Crystal  Space group  Theory  Resistivity at 300 K [μΩ cm]
Y5PtSb2  No. 62  ML-PBEsol + spin-orbit coupling  148